Task: estimate the ML-r²SCAN result for BaPtAs2 (P2/m).
Answer: electron-phonon resistivity at 300 K 54 uOhm cm

Q: What does ML-r²SCAN give for Y3InC3 (Pmma)?
A: The electron-phonon resistivity at 300 K is 35 uOhm cm.

Q: What does ML-r²SCAN give for Mg2Au3 (I4/mmm)?
A: The electron-phonon resistivity at 300 K is 6 uOhm cm.

Task: estimate the ML-r²SCAN result for La6Y4Co11Cu16 (P4/mmm).
Answer: electron-phonon resistivity at 300 K 52 uOhm cm

Q: What does ML-PBEsol with spin–orbit coupling give for SnW7 (P4/mmm)?
A: The electron-phonon resistivity at 300 K is 18 uOhm cm.

Q: What does ML-r²SCAN give for Sc4BSeS2 (P-3m1)?
A: The electron-phonon resistivity at 300 K is 34 uOhm cm.

Q: What does ML-PBEsol with spin–orbit coupling give for Pt2In2Te5 (P-3)?
A: The electron-phonon resistivity at 300 K is 69 uOhm cm.

Task: estimate the ML-GGA-PBEsol result for CrLiGe (P63/mmc).
Answer: electron-phonon resistivity at 300 K 49 uOhm cm

Q: What does ML-r²SCAN give for Sr2CaGe3 (P63mc)?
A: The electron-phonon resistivity at 300 K is 91 uOhm cm.

Q: What does ML-r²SCAN give for MoCoP2 (P63/mmc)?
A: The electron-phonon resistivity at 300 K is 27 uOhm cm.

Q: What does ML-PBEsol with spin–orbit coupling give for TiSnSb (F-43m)?
A: The electron-phonon resistivity at 300 K is 63 uOhm cm.

Task: estimate the ML-r²SCAN result for Zn2Sn3Ru6Se (Fmmm).
Answer: electron-phonon resistivity at 300 K 28 uOhm cm

Task: estimate the ML-r²SCAN result for TaGe3 (I4/mmm).
Answer: electron-phonon resistivity at 300 K 26 uOhm cm

Task: estimate the ML-GGA-PBEsol result for AlCo12Pt6 (Fm-3m).
Answer: electron-phonon resistivity at 300 K 12 uOhm cm

Q: What does ML-GGA-PBEsol give for RhTlGa2 (Cmme)?
A: The electron-phonon resistivity at 300 K is 46 uOhm cm.

Task: estimate the ML-GGA-PBEsol result for MnCoGe (Pnma).
Answer: electron-phonon resistivity at 300 K 37 uOhm cm

Task: estimate the ML-r²SCAN result for CoRh2Pt (I-4m2).
Answer: electron-phonon resistivity at 300 K 13 uOhm cm

Task: estimate the ML-r²SCAN result for Y3Ga6B3Ru9Pt2 (P4/mmm).
Answer: electron-phonon resistivity at 300 K 44 uOhm cm

Q: What does ML-r²SCAN give for Hf5Ge3N (P63/mcm)?
A: The electron-phonon resistivity at 300 K is 67 uOhm cm.

Q: What does ML-r²SCAN give for ScVRh4Ga2 (P4/mmm)?
A: The electron-phonon resistivity at 300 K is 54 uOhm cm.

Task: estimate the ML-PBEsol with spin–orbit coupling result for KTa2Sb2Ir12 (P1).
Answer: electron-phonon resistivity at 300 K 61 uOhm cm

Task: estimate the ML-r²SCAN result for Fe5GeSi4 (R-3m).
Answer: electron-phonon resistivity at 300 K 10 uOhm cm

Task: estimate the ML-r²SCAN result for YTe2 (P63/mmc).
Answer: electron-phonon resistivity at 300 K 63 uOhm cm

Q: What does ML-r²SCAN give for BaRh3B2 (P6/mmm)?
A: The electron-phonon resistivity at 300 K is 15 uOhm cm.